# Machine-learning estimates for materials that may not exist

When β-Al0.25In0.25Ga1.5O3/β-Al1.5In0.25Ga0.25O3, pseudomorphic on β-Al1.5In0.25Ga0.25O3(−201) is calculated with an ML model of a dielectric-dependent hybrid + SOC (remark: this method failed a lab check), the conduction band offset (β-Al1.5In0.25Ga0.25O3 relative to β-Al0.25In0.25Ga1.5O3) is 0.9 eV.
We ran ML-r2SCAN+U on ZnCdK2F6 (#225) and found that its effective mass (holes) is 1.2 mₑ.
We ran ML-DFT-r2SCAN on the SnIn4Ag (210) surface (#136) and found that its surface energy is 0.4 J m-2.
We ran ML-r2SCAN+rVV10 on SrLi6Te3PdBr23 (Cm) and found that its conduction-band effective mass is 4 mₑ.
We ran ML-DFT-HSE06 on the C7H7N5 (11-1) surface (#14) (from the bulk band edges) and found that its IP is 6.4 eV.
When amorphous La48Al33Si19 oxide is calculated with an ML model of a learned potential, the volumetric mass density is 4.7 g/cm^3.
We ran ML-DFT-r2SCAN on AlAg6MgBa2 (#166) and found that its estimated band gap Eg is 0.0 eV.
We ran an ML model of an optimally tuned hybrid with spin-orbit coupling on AlNaTeS (#160) and found that its estimated band gap Eg is 3.2 eV.
When TmIn3(111)/BeTe(111)A, lattice match 2 is calculated with ML-r2SCAN+rVV10 (remark: this method failed a lab check), the work of separation W_sep is 1.0 J m-2.
We ran ML-r2SCAN+rVV10 with HSE06 band edges on a CoAl(110) coating on SnO2(110) and found that its φBn is -0.3 eV.
When the ordered YTe0.25Se0.75 (100) surface (#139) is calculated with ML-r2SCAN+D4, the vacuum work function is 2.7 eV.
We ran ML-r2SCAN with HSE06 band edges on a Pd2Ga/ZnO(10-10) Schottky junction (remark: this method failed a lab check) and found that its φBn is 0.1 eV.
We ran an ML model of a learned potential on Si0.85Sc0.08Mg0.07O1.351N0.359 glass and found that its volumetric mass density is 2.6 g/cm^3.
We ran ML-DFT-r2SCAN on Sc2AlC (P63/mmc) and found that its unscreened plasma frequency is 3.6 eV.
When the point defect v_{Sr}[0] in ZrSrAs2 (#166) (Sr-rich) is calculated with ML-DFT-r2SCAN, the formation enthalpy is 4.4 eV.
We ran ML-HSE06 + SOC on GaP1−xSbx (x = 0.0625)/GaP, pseudomorphic on GaAs(110) (remark: this method failed a lab check) and found that its valence band offset (GaP0.9375Sb0.0625 relative to GaP) is 0.1 eV.
When P63/m Nb3Se4(10-10) on P-3c1 Mg4Nb2O9(0001) is calculated with ML-r2SCAN+rVV10 with HSE06 band edges (remark: this method failed a lab check), the φBn is 1.0 eV.
We ran ML-r2SCAN+rVV10 on SnMgNa2S4 (#10) (remark: without LO-TO splitting) and found that its top zone-centre optical mode is 334 cm-1.
We ran ML-DFT-r2SCAN on largely disordered BeW on amorphous ZrO2 (remark: a learned potential made the glass) and found that its ideal work of separation with unrelaxed surfaces is 3.4 J m-2.
When the NaCl(100)/Ca2ZnN2(001) heterojunction is calculated with ML-r2SCAN+rVV10 with HSE06 band edges, the valence band offset (NaCl relative to Ca2ZnN2) is -4.3 eV.
We ran ML-r2SCAN+U and HSE06 on CaFe2O4 (Cmcm) and found that its low-frequency dielectric constant is 30.
We ran ML-DFT-r2SCAN on Fe5Cr15Ta4C9N3 (#12) and found that its estimated band gap Eg is 0.0 eV.
We ran ML-DFT-r2SCAN on Pt2Mo6GaBe51Sr2 (#15) and found that its shear modulus is 114 GPa.
We ran ML-DFT-r2SCAN on the (110) surface of Mg9Cd6Ga4S21 (I-4m2) and found that its r2SCAN-calculated fluorine adsorption energy ΔE_F is 0.1 eV.
When a TiIr/Si(100) Schottky junction is calculated with ML-DFT-r2SCAN, the interfacial energy γ is 0.6 J m-2.
When Cu3Ni4Fe (#71) is calculated with ML-DFT-r2SCAN, the unscreened plasma frequency is 5.4 eV.
We ran ML-DFT-r2SCAN on MoCo2Sc4 (#166) and found that its E_form is 0.0 eV atom⁻¹.
We ran ML-r2SCAN+rVV10 on a NiAl(110) coating on SrMoO3(110) (remark: this method failed a lab check) and found that its work of separation W_sep is 1.7 J m-2.
When Mo69Ta17Nb14 glass is calculated with ML-DFT-r2SCAN (remark: a learned potential made the glass), the volumetric mass density is 10.9 g/cm^3.
When an Ag(001) coating on LiCl(110) is calculated with ML-r2SCAN+rVV10 with HSE06 band edges, the φBn is 3.7 eV.
When the (010) surface of Tc4RhAl (Amm2) is calculated with ML-DFT-r2SCAN, the vacuum work function is 4.7 eV.
When HfGe2(021)/trigonal SiO2(10-10) is calculated with ML-r2SCAN+rVV10 (remark: this method failed a lab check), the work of separation W_sep is 1.9 J m-2.